Y4Ta2FeCu (R-3m, rhombohedral) by ML-DFT (r2SCAN) => ΔEf 0.12 eV/atom
Sr8Ru3N8 (C2/m) by ML-DFT (r2SCAN) => ΔEf -0.69 eV/atom
Ta24Os5Au3 (C222) by ML-DFT (r2SCAN) => ΔEf -0.25 eV/atom
Ca2GaGeP (R3, rhombohedral) by ML-r2SCAN+rVV10 => ΔEf -0.86 eV/atom
Cs2K2Se3 (C2/c, monoclinic) by ML-r2SCAN+rVV10 => ΔEf -1.21 eV/atom
ordered In0.0625Ga1.75Al0.1875O3 (P1, triclinic) by ML-DFT (r2SCAN) => ΔEf -2.18 eV/atom
C27H41NO8S (P1, triclinic) by ML-r2SCAN+rVV10 => ΔEf -0.27 eV/atom
Ba4YMgRuMoO12 (Pmmn, orthorhombic) by ML-r2SCAN+U+rVV10 => ΔEf -2.87 eV/atom